README: all listed values are machine-learned estimates of what the stated method would give and should not be cited as calculations or measurements. Some random noise has been added.

Our ML-r2SCAN meta-GGA estimate of the work of separation for the Ir(001)/Bi2O3(010) (bismite type) junction incorporating fluorine at 0.19 monolayer coverage (remark: not checked against measurements) is 0.8 J/m2.
The table lists the ML-r²SCAN+rVV10 relaxed separation work for a layer of V(110) on a substrate of Zr-terminated Zr2SnC(0001) (211 MAX type) with 9.2e14 magnesium atoms per square centimetre sandwiched between them (remark: this method has passed no lab check, and failed one on pairs that react) as 2.6 J/m2.
When CoAl(110) bonded to B-terminated ScB2(0001) (aluminium diboride type) with sulfur at 12.9 atoms per nm² in between (remark: this method has passed no lab check, and failed one on pairs that react) is treated with ML-r²SCAN+rVV10, the relaxed work of separation (cost per unit area of detaching the film, with the impurity on the more favourable face) is 1.2 J/m2.
In this work, the relaxed separation energy per unit area for a film of Ag(001) on SiO2(0001) (quartz structure) with 7.8e14 atoms/cm² of carbon at the interface (remark: not checked against measurements) at the ML-r2SCAN meta-GGA level is 0.08 J/m2.
If ML-r²SCAN+rVV10 is used for the Ag(111)/GeO2(101) (rutile structure) interface with 1.3e15 carbon atoms per square centimetre (remark: this method failed a lab check: a work of adhesion's change between two substrates), the resulting relaxed separation energy per unit area is 0.3 J/m2.
For the separation energy per unit area (after relaxation, impurity kept on the side that minimizes the energy) for Co(0001) in contact with Ga2O3(100) (β-gallia structure) across an interface containing 3.8 atoms of sulfur per square nanometre (remark: not checked against measurements), the ML-r2SCAN meta-GGA value is about 0.01 J/m2.
